# A fitted model's guesses (not simulated directly)

When Li2SrSnO4 (P21/m) is calculated with ML-r²SCAN+rVV10, the spacing of the two lowest CBs is 2.0 eV. When Zr4Sr3Ge (Cm) is calculated with ML-DFT-r2SCAN, the imaginary dielectric function ε_2 (interband only) at 0.5 eV is 45.